Surrogate-model predictions

formula, functional, remark, work of separation [J/m²]
monoclinic Pd5B2(201)/rhombohedral PtCoO2(11-20) interface, surrogate r2SCAN+rVV10, -, 2.46
cubic YSb(100)/cubic Si(100) interface, surrogate r2SCAN+rVV10, this method failed a lab check: work of separation, 1.29